These calculated values have been blurred a little, so none is exact

Q: What does approximate HSE06 give for a La substitutional on Hf complexed with a La substitutional on Hf in m-hafnium dioxide (remark: the host may rearrange around La_Hf–La_Hf(+1); a lower state of La_Hf–La_Hf(+1) may be missing; the host may rearrange around La_Hf(+2))?
A: The association energy (positive means attraction) for Fermi level at the host's own trapped hole's level is 0.53 eV.

Q: What does approximate HSE06 give for a Mg substitutional on Si complexed with a H interstitial defect in 4H-carborundum?
A: The association energy (positive means attraction) for Fermi energy at the valence band edge is 1.32 eV.

Q: What does approximate HSE06 give for a Ti substitutional on Al complexed with a Zn substitutional on Al in alpha-aluminium oxide?
A: The (2+/+) charge transition level above the VBM is 0.63 eV.